ML-r²SCAN gives the B–Ir antisite pair in YIr4B4 (space group P42/n) (charge: 0) an energy to exchange two nearby atoms of 3.44 eV.
ML-r²SCAN predicts that the F–Na antisite pair in Fr2NaYF6 (space group Fm-3m) (charge: 0) has an energy to exchange two nearby atoms of 3.51 eV.
ML-r²SCAN gives the Au–Ni antisite pair in Ca8Ni11Au3 (space group P63/mmc) (charge: 0) an energy to exchange two nearby atoms of 0.14 eV.
ML-r²SCAN predicts that the Nb–Hf antisite pair in Hf5NbSi4 (space group P4/m) (charge: 0) has an energy to exchange two nearby atoms of 0.31 eV.
ML-r²SCAN+rVV10 gives V and Te on each other's sites in V3Te2 (space group I4/mmm) (charge: 0) an energy to exchange two nearby atoms of 3.46 eV.
ML-r²SCAN predicts that O and Hg on each other's sites in Hg5Re2O10 (space group P21/c) (charge: 0) has an energy to exchange two nearby atoms of 2.53 eV.
ML-r²SCAN+rVV10 predicts that the Cd–As antisite pair in RbCdAs (space group P63/mmc) (charge: 0) has an energy to exchange two nearby atoms of 2.29 eV.
ML-r²SCAN predicts that Sc and Rh on each other's sites in ScRhIn2 (space group I4/mmm) (charge: 0) has an energy to exchange two nearby atoms of 1.82 eV.